Machine-learning estimates for known or invented materials (not simulated directly)

When SrGa2Ti2O8 [P21/c] is calculated with ML-DFT-r2SCAN (remark: without LO-TO splitting), the top zone-centre optical mode is 909 1/cm.

When TbBi$_{2}$O$_{4}$I [P4/mmm, #123] is calculated with ML-DFT-r2SCAN (remark: without LO-TO splitting), the top zone-centre optical mode is 529 1/cm.